Approximate values: calculated results with some random noise added.

Approximate HSE06 segregation energy (from the interior of Ge) for aluminum replacing germanium or silicon at the interface between the Ge layer and the Si0.25Ge0.75(001) substrate (1.59·10¹⁴ at./cm²) (remark: the alloy is an ordered stand-in): about 0.0 eV.
Within the approximate r²SCAN approximation, the segregation energy (from the interior of In0.5Ga0.5As) for Fe in place of Al, Ga or In at the interface of In0.5Al0.5As on In0.5Ga0.5As(001) (1.44×10¹⁴ per cm²) takes the value 0.0 eV.
The segregation energy (from the interior of In0.5Ga0.5As) obtained with approximate HSE06 for Te in place of As at the interface of In0.5Al0.5As on In0.5Ga0.5As(001) (1.44×10¹⁴ per cm²) is 0.0 eV.
Method: approximate r²SCAN; property: segregation energy (from the interior of Si); structure: interstitial chlorine at the interface of silicon grown on (001)-oriented Si0.75Ge0.25 (0.83·10¹⁴ at./cm²) (remark: the alloy is an ordered stand-in); value: -0.05 eV.
If approximate HSE06 is used for nitrogen substituted for germanium or silicon at the interface of Ge grown on Si(110) (1.59·10¹⁴ at./cm²) (remark: another sort of site lies lower), the resulting segregation energy (from the interior of Si) is about -0.19 eV.
Our approximate r²SCAN estimate of the segregation energy (from the interior of In0.5Ga0.5As) for the Bi-for-As or Bi-for-P substitution at the heterointerface of In0.5Ga0.5As on (001)-oriented InP (0.72·10¹⁴ at./cm²) is about 0.06 eV.
The short answer is that the approximate HSE06 segregation energy (from the interior of Al0.25Ga0.75N) for H as an interstitial at the interface of Al0.25Ga0.75N on GaN(0001) (2.85×10¹⁴ per cm²) is about -0.02 eV.
The approximate r²SCAN number for the segregation energy (from the interior of GaAs) of the Si-for-Ga or Si-for-In substitution at the heterointerface of In0.5Ga0.5P on (001)-oriented GaAs (1.56·10¹⁴ at./cm²) is about -0.12 eV.
The table lists the approximate r²SCAN segregation energy (from the interior of Si) for S_Ge or S_Si at the Si0.5Ge0.5/Si(111) interface (0.65·10¹⁴ at./cm²) (remark: the alloy is an ordered stand-in) as 0.0 eV.
For the segregation energy (from the interior of In0.5Ga0.5As) of Cd replacing Al, Ga or In at the interface of In0.5Al0.5As grown on (001) In0.5Ga0.5As (0.72·10¹⁴ at./cm²), approximate r²SCAN yields 0.02 eV.
Density functional theory with approximate HSE06 puts the segregation energy (from the interior of Si) for N_Ge or N_Si at the Si0.75Ge0.25/Si(001) interface (1.69·10¹⁴ at./cm²) (remark: another sort of site lies lower; the alloy is an ordered stand-in; a nearly equal site gives another shift) at -0.1 eV.
[approximate HSE06] The segregation energy (from the interior of In0.5Al0.5As) for Fe replacing Al, Ga or In at the interface of In0.5Al0.5As grown on (001) In0.5Ga0.5As (1.44·10¹⁴ at./cm²) is 0.00 eV.
Using approximate r²SCAN, we find that the segregation energy (from the interior of Si) for Sn_Ge or Sn_Si at the interface between Si and the Si0.75Ge0.25(001) substrate (0.41·10¹⁴ at./cm²) (remark: the alloy is an ordered stand-in) is 0.02 eV.
